Approximate values from a learned model for real and hypothetical materials (not simulated directly).

When Mn2Pt5Zn (space group R-3m) is calculated with ML-DFT (r2SCAN), the shear modulus of elasticity is 77 GPa.

We ran ML-hybrid DFT (HSE06) on interstitial Cu in KH (space group Fm-3m) (remark: further charges may be stable) and found that its (+1/0) thermodynamic transition level above the valence band edge is 4.2 eV.